Surrogate-model predictions

{"compound": "3C-silicon carbide", "system": "lithium substitutional on silicon adjacent to a carbon vacancy", "method": "estimated HSE06 hybrid DFT", "association energy (Fermi energy at the conduction band edge, energy released on pairing) [eV]": 3.17}